Formula & Space group & Method & Photovoltaic efficiency limit of a 0.5 μm film from direct optical transitions [%] \\
\hline
SrSn₂F₈ & I4̄ & ML-r²SCAN shifted to the HSE06 gap & 0 \\